BiSb2Pb21 (space group #71) by ML-r2SCAN+rVV10 → predicted energy band gap 0.00 eV
Ag10W3O14 (space group P2) by ML-r2SCAN meta-GGA → ion-clamped dielectric constant (r²SCAN) 5.67
glassy Ge13In32Se12Te43 by ML-r2SCAN with HSE06's shift (remark: a learned potential made the glass; this method failed a lab check) → predicted Tauc bandgap Eg 0.71 eV
1L BiOBr on a HfN(100) electrode by ML-r2SCAN+rVV10 with HSE06 band edges (remark: this method failed a lab check) → n-type Schottky barrier -0.89 eV